Estimated by a model fitted to DFT

estimated DFT-HSE06 gives N on O's site next to interstitial Fe in MgO (Fm-3m) (remark: shallow levels aren't counted) a transition level ε(3+/2+) measured from the VBM of 0.67 eV. ML-estimated DFT-HSE06 predicts that Al on In's site next to C on In's site in zinc-blende InP (F-43m) (remark: shallow levels aren't counted) has a transition level ε(+/-) measured from the VBM of 1.29 eV. ML-estimated DFT-HSE06 gives a Na-for-Ga substitution next to a Li-for-Ga substitution (NaGa–LiGa) in wurtzite gallium nitride (P6₃mc, no. 186) (remark: shallow levels aren't counted) a transition level ε(2-/3-) measured from the VBM of 1.69 eV. ML-estimated DFT-HSE06 predicts that a Hf vacancy next to a P-for-O substitution (VHf–PO) in monoclinic hafnium oxide (remark: shallow levels aren't counted) has a transition level ε(-/3-) measured from the VBM of 3.55 eV. ML-DFT-HSE06 gives interstitial Cu next to a Mg-for-Ti substitution (Cuᵢ–Mg(Ti)) in rutile (titanium dioxide) (remark: shallow levels aren't counted) a transition level ε(-/2-) measured from the VBM of 3.23 eV. ML-DFT-HSE06 predicts that a Sc-for-Ga substitution next to a P-for-In substitution (ScGa–PIn) in CuAu-I ordered In₀.₅Ga₀.₅As (P4̄m2, no. 115) (long-range-ordered alloy) (remark: shallow levels aren't counted) has a transition level ε(2+/+) measured from the VBM of 0.43 eV. surrogate DFT-HSE06 predicts that a K-for-Ga substitution next to a Ge-for-Ga substitution (KGa–GeGa) in beta-gallium oxide (C2/m, no. 12) (remark: shallow levels aren't counted) has a transition level ε(+/0) measured from the VBM of 1.1 eV. surrogate DFT-HSE06 predicts that a native O interstitial next to interstitial Be (Oᵢ–Beᵢ) in alpha-alumina (remark: shallow levels aren't counted) has a transition level ε(3+/2+) measured from the VBM of 0.2 eV. ML-estimated DFT-HSE06 predicts that an Y-for-Si substitution next to a Mn-for-Si substitution (YSi–MnSi) in zircon-type ZrSiO₄ (remark: shallow levels aren't counted) has a transition level ε(2-/3-) measured from the VBM of 4.5 eV. ML-predicted DFT-HSE06 gives a Te-for-O substitution next to a Sr-for-Cu substitution (TeO–SrCu) in Cu₂O (cuprous oxide) (Pn3̄m, no. 224) (remark: shallow levels aren't counted) a transition level ε(+/-) measured from the VBM of 1.78 eV. ML-DFT-HSE06 predicts that interstitial H next to an Au-for-Si substitution (Hᵢ–Au(Si)) in 4H-silicon carbide (P6₃mc, no. 186) (remark: shallow levels aren't counted) has a transition level ε(0/-) measured from the VBM of 1.24 eV. ML-estimated DFT-HSE06 predicts that interstitial K next to interstitial Cr (Kᵢ–Crᵢ) in hexagonal lanthanum oxide (P3̄m1, no. 164) (remark: shallow levels aren't counted) has a transition level ε(+/0) measured from the VBM of 4.61 eV.